Properties predicted by machine learning for materials that may not exist (not first-principles results).

[ML-r2SCAN with HSE06's shift] non-crystalline Zn0.5Si0.43B0.07O1.47 (remark: a learned potential made the glass; this method failed a lab check): estimated Tauc gap = 4.11 eV
[ML-r2SCAN with HSE06's shift] amorphous Hf69Zr22Ta9 oxide (remark: a learned potential made the glass; this method failed a lab check): estimated Tauc gap = 5.08 eV
[ML-r2SCAN with HSE06's shift] non-crystalline Hf0.56Ti0.35Sn0.09O2 (remark: a learned potential made the glass; this method failed a lab check): estimated Tauc gap = 4.20 eV
[ML-r2SCAN with HSE06's shift] non-crystalline Sn0.73Hf0.16Si0.11O2 (remark: a learned potential made the glass; this method failed a lab check): estimated Tauc gap = 2.90 eV
[ML-r2SCAN with HSE06's shift] amorphous P40La32Hf15Si13 oxide (remark: a learned potential made the glass; this method failed a lab check): estimated Tauc gap = 6.48 eV
[ML-r2SCAN with HSE06's shift] non-crystalline Ge0.26Sb0.09Se0.28S0.37 (remark: a learned potential made the glass; this method failed a lab check): estimated Tauc gap = 1.94 eV
[ML-r2SCAN with HSE06's shift] non-crystalline La0.43Y0.27Hf0.17Zr0.13O1.65 (remark: a learned potential made the glass; this method failed a lab check): estimated Tauc gap = 5.25 eV
[ML-r2SCAN with HSE06's shift] non-crystalline Ti0.33Hf0.3Zr0.28La0.09O1.96 (remark: a learned potential made the glass; this method failed a lab check): estimated Tauc gap = 4.38 eV
[ML-r2SCAN with HSE06's shift] non-crystalline Al0.52As0.48 (remark: a learned potential made the glass; this method failed a lab check): estimated Tauc gap = 2.04 eV
[ML-r2SCAN with HSE06's shift] amorphous Ti53Se47 (remark: a learned potential made the glass; this method failed a lab check): estimated Tauc gap = 2.45 eV
[ML-r2SCAN with HSE06's shift] non-crystalline hafnium aluminum silicon oxynitride (Al/(Hf+Al+Si) = 0.32, Si/(Hf+Al+Si) = 0.24, N/(N+O) = 0.5) (remark: a learned potential made the glass; this method failed a lab check): estimated Tauc gap = 3.83 eV
[ML-r2SCAN with HSE06's shift] non-crystalline Hf0.63Al0.21Ta0.16O1.98 (remark: a learned potential made the glass; this method failed a lab check): estimated Tauc gap = 5.06 eV
[ML-r2SCAN with HSE06's shift] amorphous Al64Ge22Y14 oxynitride with 67% N (remark: a learned potential made the glass; this method failed a lab check): estimated Tauc gap = 3.80 eV
[ML-r2SCAN with HSE06's shift] amorphous P45Ca38Al17 oxynitride with 59% N (remark: a learned potential made the glass; this method failed a lab check): estimated Tauc gap = 4.74 eV
[ML-r2SCAN with HSE06's shift] non-crystalline Zr0.38Pb0.23Si0.21Te0.18O1.77 (remark: a learned potential made the glass; this method failed a lab check): estimated Tauc gap = 4.01 eV
[ML-r2SCAN with HSE06's shift] non-crystalline Zr0.46Y0.31Ca0.23O1.61 (remark: a learned potential made the glass; this method failed a lab check): estimated Tauc gap = 5.27 eV
[ML-r2SCAN with HSE06's shift] non-crystalline silicon aluminum oxynitride (Al/(Si+Al) = 0.33, N/(N+O) = 0.63) (remark: a learned potential made the glass; this method failed a lab check): estimated Tauc gap = 4.93 eV
[ML-r2SCAN with HSE06's shift] amorphous Ge12Se43Te36S9 (remark: a learned potential made the glass; this method failed a lab check): estimated Tauc gap = 0.97 eV
[ML-r2SCAN with HSE06's shift] non-crystalline La0.67Ti0.25Zr0.08O1.67 (remark: a learned potential made the glass; this method failed a lab check): estimated Tauc gap = 4.70 eV
[ML-r2SCAN with HSE06's shift] non-crystalline Hf0.2Ge0.08Se0.72 (remark: a learned potential made the glass; this method failed a lab check): estimated Tauc gap = 1.82 eV
[ML-r2SCAN with HSE06's shift] amorphous aluminum barium oxide (Ba/(Al+Ba) = 0.26) (remark: a learned potential made the glass; this method failed a lab check): estimated Tauc gap = 5.46 eV
[ML-r2SCAN with HSE06's shift] amorphous Fe36Co32Nb24Zr8 oxide (remark: a learned potential made the glass; this method failed a lab check): estimated Tauc gap = 3.94 eV
[ML-r2SCAN with HSE06's shift] non-crystalline Y0.42Al0.31Zr0.27O1.64 (remark: a learned potential made the glass; this method failed a lab check): estimated Tauc gap = 5.45 eV
[ML-r2SCAN with HSE06's shift] amorphous Si71Co22B7 oxynitride with 65% N (remark: a learned potential made the glass; this method failed a lab check): estimated Tauc gap = 3.80 eV